ML estimates for real and hypothetical materials (not calculations).

We ran ML-r2SCAN+rVV10 on SrHI in bilayer form (remark: this method failed a lab check) and found that its interlayer separation energy is 0.251 J/m2. We ran ML-r2SCAN+rVV10 on RhOCl in bilayer form (remark: this method failed a lab check) and found that its interlayer separation energy is 0.265 J/m2. When VI$_2$ in bilayer form is calculated with ML-r2SCAN+rVV10 (remark: this method failed a lab check), the interlayer separation energy is 0.206 J/m2. We ran ML-r2SCAN+rVV10 on bilayer CuC3NH4I (remark: this method failed a lab check) and found that its interlayer separation energy is 0.224 J/m2. We ran ML-r2SCAN+rVV10 on TiTcTe in bilayer form (remark: this method failed a lab check) and found that its interlayer separation energy is 0.434 J/m2. We ran ML-r2SCAN+rVV10 on InGeS$_3$ in bilayer form (remark: this method failed a lab check) and found that its interlayer separation energy is 0.247 J/m2. When AgIO$_3$ in bilayer form is calculated with ML-r2SCAN+rVV10 (remark: this method failed a lab check), the interlayer separation energy is 0.739 J/m2. We ran ML-r2SCAN+rVV10 on AuAgCl$_4$ in bilayer form (remark: this method failed a lab check) and found that its interlayer separation energy is 0.233 J/m2. When bilayer HfTeSe is calculated with ML-r2SCAN+rVV10 (remark: this method failed a lab check), the interlayer separation energy is 0.287 J/m2. We ran ML-r2SCAN+rVV10 on Zn$_2$CuO$_2$Br$_2$ in bilayer form (remark: this method failed a lab check) and found that its interlayer separation energy is 0.259 J/m2. When CrCuP$_2$Se$_6$ in bilayer form is calculated with ML-r2SCAN+rVV10 (remark: this method failed a lab check), the interlayer separation energy is 0.274 J/m2. We ran ML-r2SCAN+rVV10 on ThLaTe$_6$ in bilayer form (remark: this method failed a lab check) and found that its interlayer separation energy is 0.364 J/m2.